# room-temperature ML-estimated mean atomic volume for NaNpSiO₅ (Pmn2₁, #31)
value = '13.41 Å³ per atom'